Estimates, from a fitted model

Columns: ML-estimated band gap energy [electron volts]; ML-estimated melting point [K]; ML-estimated formation enthalpy [eV/atom]; ML-estimated highest phonon frequency [wavenumbers]; ML-estimated Young's modulus [GPa]
Ge1.98Si0.02Sb2Te2Se3, 0.74 813 -0.24 235 47.9
gadolinium sulfide (Gd4S7), 2.23 1903 -2.19 343 102
Sr2LaTaO6, 4.58 2550 -3.43 759 156
Sr3Ge2As3.6Sb0.4, 0.97 1387 -0.84 269 67
K2PbCl6 (potassium hexachloroplumbate(IV)), 2.96 671 -1.51 293 15.7
Cu1.85Zn1.08Fe0.02SnS4.1, 1.49 1238 -0.60 348 77
Sr0.1Cd0.9PSe3, 2.30 1002 -0.47 460 38.1
indium manganese copper oxide (InMn0.88Cu0.12O3), 1.63 1695 -1.91 682 171